# Output of a DFT surrogate for materials that may not exist (not calculations)

With ML-r²SCAN, we obtain for O₇PbSi₂Sr₂ (space group #15) a phonon contribution to the Helmholtz free energy (T = 600 K) of -55 meV atom⁻¹.
With ML-r²SCAN, we obtain for strontium nitrate (space group #28) a phonon contribution to the Helmholtz free energy (T = 600 K) of -20 meV atom⁻¹.